Estimates, from a fitted model

# ML-estimated highest Γ-point phonon frequency [cm⁻¹]; ML-estimated coefficient of thermal conductivity [W/(m K)]; ML-estimated atomic volume [Å³ per atom]; ML-estimated Debye characteristic temperature [kelvin]; ML-estimated coefficient of linear thermal expansion [10⁻⁶/K]
CaYb6O10: 650, 3.18, 13.61, 402, 9
Lu1.3Er0.7O3: 638, 6.5, 14.22, 382, 8
CuV2Br12: 370, 0.79, 30.0, 126, 31
cesium aluminum hydride (CsAlH4): 1809, 2.22, 19.84, 189, 30
K0.85Tl0.15Br: 124, 0.93, 36.4, 150, 39
Cu3BaTe4: 179, 9.4, 26.2, 190, 17
Yb1.6Dy0.4O3: 645, 4.04, 14.10, 390, 8
CuLi(SeO4)2: 990, 2.85, 12.55, 335, 16
LaNb7Ge3O22: 904, 1.95, 12.54, 460, 6.0
Ti0.9Zr0.1C0.95 (Fm-3m): 657, 34.8, 10.85, 882, 8
Dy0.1Er0.9OF: 588, 3.20, 13.00, 392, 12
Mn3Al2(GeO4)3: 877, 3.92, 10.37, 607, 6.3
Na2FeC2: 1347, 5.4, 15.94, 345, 23
Li2Bi3AsS8: 409, 0.66, 23.2, 207, 19
Ca8Zr6SiPt2O26: 839, 2.01, 12.31, 522, 9
TbGaH6: 1889, 3.01, 9.36, 400, 17
CaSiAs2 (I-42d): 433, 4.90, 23.4, 268, 11
CrAg(AsS3)2: 450, 1.09, 20.7, 233, 15
BaO3Rb4 (Pmc21): 297, 1.10, 25.3, 178, 25
Sr2CdSiNi2Pb: 304, 18.5, 22.9, 225, 16
LuBr3: 209, 1.48, 33.2, 136, 22
BaTiN2: 796, 5.4, 16.19, 381, 11
In2NiO4: 657, 7.1, 12.01, 409, 9
NdMnB4: 886, 13.6, 10.37, 707, 8
Be2DyB5O11: 1483, 5.5, 9.68, 685, 6.0
BaI3Sb6 (R3m): 178, 0.63, 36.7, 142, 21
NbRhS4: 429, 10.5, 18.36, 295, 11
GaAs0.71P0.29: 350, 14.7, 21.9, 366, 6.1
Rb3TaF6: 504, 0.99, 19.65, 204, 25
HgH4N2: 2859, 2.50, 10.85, 212, 21
In2ZnCl8: 359, 0.96, 27.6, 160, 25
Dy3H4NCl10: 1531, 0.79, 20.3, 215, 24